Surrogate-model predictions

[ML-estimated HSE06] monoclinic HfO2, complex of F substituting for O and an extra, interstitial Li atom: binding energy for E_F pinned at mid-gap = -0.19 eV